Estimates from a network trained on simulations for real and hypothetical materials:

[ML-r2SCAN+D3] amorphous Se0.67Ge0.17Sb0.16 (remark: a learned potential made the glass): predicted gap without tail states = 1.66 eV
[ML-HSE06] BeSiP2 (space group I422): predicted band gap = 1.53 eV